Approximate values from a learned model for possibly hypothetical materials (not first-principles results).

With ML-r2SCAN+U, we obtain for AlVO3 [Pnma] a formation energy of -2.93 eV/atom.
Calculations on Y2Cu6Al(01-12) surface [P-3m1] with ML-r2SCAN yield a work function of 3.66 eV.